Compound; Space group; Functional; Result
orthorhombic Zn2BeNa3P3; Cmcm; ML-r2SCAN; highest LO phonon frequency at Γ 609 cm^-1
orthorhombic Ni4Cu8Sc3Hf; Cmmm; ML-r2SCAN; C12 111 GPa